Machine-learning estimates, not calculations

Task: estimate the ML-predicted r2SCAN+rVV10 result for the MoC(11-20)/ThNi2(0001) interface.
Answer: W_sep 4.28 J/m^2

Task: estimate the ML-predicted r2SCAN+rVV10 result for the TiC(100)/ZrS3(001) interface (remark: this method failed a lab check: work of separation).
Answer: W_sep 0.41 J/m^2

Q: What does ML-predicted r2SCAN+rVV10 give for the TiAl3(101)/TbHg(100) interface?
A: The W_sep is 2.95 J/m^2.

Q: What does ML-predicted r2SCAN+rVV10 give for the InN(11-20)/InGaSb2(112) [zincblende (110)] interface?
A: The W_sep is 1.3 J/m^2.

Q: What does ML-predicted r2SCAN+rVV10 give for the ZnSe(111)B/trigonal La2O3(01-11) interface?
A: The W_sep is 0.82 J/m^2.

Task: estimate the ML-predicted r2SCAN+rVV10 result for the V5Si3(100)/HfN(100) interface.
Answer: W_sep 4.94 J/m^2

Q: What does ML-predicted r2SCAN+rVV10 give for V(110) on KCl(110) (rock salt structure) (remark: this method failed a lab check: a work of adhesion's change between two substrates)?
A: The W_sep is 0.61 J/m^2.

Q: What does ML-predicted r2SCAN+rVV10 give for Be(0001) deposited on SnO2(100) (remark: this method failed a lab check: a work of adhesion's change between two substrates)?
A: The W_sep is 3.05 J/m^2.

Task: estimate the ML-predicted r2SCAN+rVV10 result for the SnNb2O6(100)/KAgO(101) interface.
Answer: W_sep 0.87 J/m^2

Q: What does ML-predicted r2SCAN+rVV10 give for the NbSe2(0001)/ZnSiN2(100) interface (remark: this method failed a lab check: work of separation)?
A: The W_sep is 0.83 J/m^2.

Q: What does ML-predicted r2SCAN+rVV10 give for Im-3m W(110) on R-3c InF3(01-12) (remark: this method failed a lab check: work of separation)?
A: The W_sep is 1.86 J/m^2.

Task: estimate the ML-predicted r2SCAN+rVV10 result for I-42d CdSnP2(110) on F-43m BeTe(110).
Answer: W_sep 1.41 J/m^2